Machine-learning estimates, not calculations

estimated r2SCAN+rVV10 run on SnTe (111) on top of LaNbO4 (22-1) finished: work of separation = 0.5 J/m²
estimated r2SCAN+rVV10 run on Pt (110) on top of HfW2 (110) finished: work of separation = 7.2 J/m²
estimated r2SCAN+rVV10 run on BaHCl (001) on top of CrSi2 (10-10) finished: work of separation = 0.7 J/m²
estimated r2SCAN+rVV10 run on PtGe2 (110) on top of Cu (100) finished: work of separation = 2.3 J/m²
estimated r2SCAN+rVV10 run on NiSb (10-11) on top of Er (10-10) finished: work of separation = 3.4 J/m²
estimated r2SCAN+rVV10 run on YTaO4 (001) on top of CaMoO4 (001) finished: work of separation = 1.7 J/m²
estimated r2SCAN+rVV10 run on TiIr3 (100) on top of Zr3Te (110) finished: work of separation = 6 J/m²
estimated r2SCAN+rVV10 run on Dy (0001) on top of Cu2SnTe3 (101) finished: work of separation = 2.1 J/m²
estimated r2SCAN+rVV10 run on Re (0001) on top of CuGaTe2 (110) (remark: this method failed a lab check: work of separation) finished: work of separation = 2.2 J/m²
estimated r2SCAN+rVV10 run on Ni3Si (100) on top of Tl (10-10) finished: work of separation = 2.4 J/m²
estimated r2SCAN+rVV10 run on Ta2C (01-11) on top of YB2 (11-20) finished: work of separation = 3.5 J/m²
estimated r2SCAN+rVV10 run on MgTiO3 (10−14) covered by CuAu (101) (remark: this method failed a lab check: a work of adhesion's change between two substrates) finished: work of separation = 0.8 J/m²
estimated r2SCAN+rVV10 run on RuGe (110) on top of AlAs (110) finished: work of separation = 1.7 J/m²
estimated r2SCAN+rVV10 run on V3S (110) on top of TiC (100) finished: work of separation = 4 J/m²
estimated r2SCAN+rVV10 run on CuAl2 (101) on top of As2Te3 (001) (remark: this method failed a lab check: work of separation) finished: work of separation = 1 J/m²
estimated r2SCAN+rVV10 run on I4/mmm In(001) on Im-3m Mo(100) finished: work of separation = 3.5 J/m²
estimated r2SCAN+rVV10 run on ε-GaSe (0001) on top of cubic GaN (111)A finished: work of separation = 0.6 J/m²
estimated r2SCAN+rVV10 run on Ba3SnO (111) on top of Bi3Se4 (0001) finished: work of separation = 1.5 J/m²
estimated r2SCAN+rVV10 run on Mo3Te4 (01-12) on top of Nb3Al2C (110) finished: work of separation = 1.8 J/m²
estimated r2SCAN+rVV10 run on TiSi (110) on top of Ca2Si (001) (remark: this method failed a lab check: work of separation) finished: work of separation = 1.9 J/m²
estimated r2SCAN+rVV10 run on Hf (10-10) on top of LaRh (010) finished: work of separation = 2.6 J/m²
estimated r2SCAN+rVV10 run on TaB (111) on top of TaRuSb (110) (remark: this method failed a lab check: work of separation) finished: work of separation = 3.8 J/m²
estimated r2SCAN+rVV10 run on I41/amd ThSiO4(100) on P-3m1 HfS2(0001) finished: work of separation = 0.4 J/m²
estimated r2SCAN+rVV10 run on cubic LaAlO3 (100) on top of Bi2SiO5 (100) finished: work of separation = 2.3 J/m²
estimated r2SCAN+rVV10 run on CaAg (010) on top of DyH2 (110) finished: work of separation = 1 J/m²
estimated r2SCAN+rVV10 run on Cmcm NiB(010) on Fm-3m Yb(100) finished: work of separation = 2.6 J/m²
estimated r2SCAN+rVV10 run on CoAsS (010) on top of SrTiN2 (001) finished: work of separation = 0.9 J/m²
estimated r2SCAN+rVV10 run on Bi2Ru2O7 (110) on top of NaBr (110) (remark: this method failed a lab check: work of separation) finished: work of separation = 0.8 J/m²
estimated r2SCAN+rVV10 run on MoP (10-10) on top of Rb2HgO2 (001) (remark: this method failed a lab check: work of separation) finished: work of separation = 0.4 J/m²
estimated r2SCAN+rVV10 run on hexagonal BN (0001) on top of Ca2SnO4 (010) finished: work of separation = 0.7 J/m²
estimated r2SCAN+rVV10 run on WSi-terminated W5Si3 (110) covered by CuZn (110) (remark: this method has passed no lab check, and failed one on pairs that react) finished: work of separation = 3.6 J/m²
estimated r2SCAN+rVV10 run on BaO2H2 (001) on top of La3TaO7 (110) finished: work of separation = 1.3 J/m²